Machine-learning estimates, not calculations

P63/mmc Mg(10-11)/R-3m KYS2(10-14) junction by ML-estimated r²SCAN+rVV10 (remark: this method failed a lab check: work of separation) → work per unit area to separate the interface into two free surfaces 0.51 J/m²
Pnma LaFeO3(110)/R-3c LaAlO3(10-11) junction by ML-estimated r²SCAN+rVV10 → work per unit area to separate the interface into two free surfaces 3.74 J/m²
I-42d CaGeN2(100)/P42/nmc ZrO2(001) junction by ML-estimated r²SCAN+rVV10 → work per unit area to separate the interface into two free surfaces 2.06 J/m²
P4/mmm FePt(101)/R-3 ZnPdF6(0001) junction by ML-estimated r²SCAN+rVV10 (remark: this method failed a lab check: work of separation) → work per unit area to separate the interface into two free surfaces 2.28 J/m²